Within ML-r²SCAN+rVV10, Ga4AsP3 (P-43m) is found to have a predicted least direct gap of 1.6 eV.
Within ML-hybrid DFT (HSE06), Mg3CrO7 (P212121) is found to have a predicted least direct gap of 2.7 eV.
Within ML-r²SCAN+rVV10, RbKTeSe3 (C2/m) is found to have a predicted least direct gap of 1.6 eV.
W2OS3 (P3m1) was studied in ML-GW (G0W0 from r²SCAN), where its predicted least direct gap equals 2.1 eV.
Mo2O4(As2O7) (Pc) was studied in ML-r²SCAN+U, where its predicted least direct gap equals 2.8 eV.
Sr2Ti2MnSn3O14 (C2/m) was studied in ML-r²SCAN+U, where its predicted least direct gap equals 2.6 eV.
Ge4H6N11RbO2 (C2/c) was studied in ML-hybrid DFT (HSE06), where its predicted least direct gap equals 4.7 eV.
Within ML-r²SCAN+rVV10, K2CeUTe6 (Fm-3m) is found to have a predicted least direct gap of 0.2 eV.